Rough figures, taken from calculations and perturbed at random

Compound & Symmetry & System & Method & Result \\
\hline
bulk 2H-WS2 & P63/mmc & Fe_i diffusion, net charge 0, unpaired electrons: 2 & approximate r2SCAN meta-GGA & migration barrier in the (0 0 1) plane 0.65 eV \\
β-Si3N4 & P63/m & Zn_i diffusion, net charge 0 & approximate r2SCAN meta-GGA & migration barrier along [0 0 1] 0.32 eV \\
garnet Y3Al5O12 & Ia-3d & W_i diffusion, doubly positive, unpaired electrons: 2 & approximate r2SCAN meta-GGA & migration barrier in all three dimensions 1.29 eV \\
La2O3 & P-3m1 & Co migration by the interstitial mechanism, hexagonal, charge 0, unpaired electrons: 1 & approximate HSE06 hybrid DFT & migration barrier in the (0 0 1) plane 0.38 eV \\
rhombohedral LaAlO3 & R-3c & Pt_i diffusion, doubly positive & approximate r2SCAN meta-GGA & migration barrier in all three dimensions 3.78 eV \\
zinc-blende GaP & F-43m & Al_i diffusion, singly positive & approximate r2SCAN meta-GGA & migration barrier in all three dimensions 1.31 eV \\
wurtzite AlN & P63mc & Ta_i diffusion, doubly positive, unpaired electrons: 1 & approximate r2SCAN meta-GGA & migration barrier in the (0 0 1) plane 1.7 eV \\
rutile TiO2 & P42/mnm & V_Ti-mediated Zr_Ti diffusion, net charge -4 & approximate r2SCAN meta-GGA & migration barrier along [0 0 1] 1.89 eV \\
3C-SiC & F-43m & Ge_i diffusion, net charge +4 & approximate r2SCAN meta-GGA & migration barrier in all three dimensions 4.18 eV \\
Ge & Fd-3m & Li migration by the interstitial mechanism, diamond-cubic, charge +1 & approximate HSE06 hybrid DFT & migration barrier in all three dimensions 0.16 eV \\
MoS2 & P63/mmc & B migration by the interstitial mechanism, bulk 2H, charge -1 & approximate r2SCAN meta-GGA & migration barrier in the (0 0 1) plane 1.19 eV \\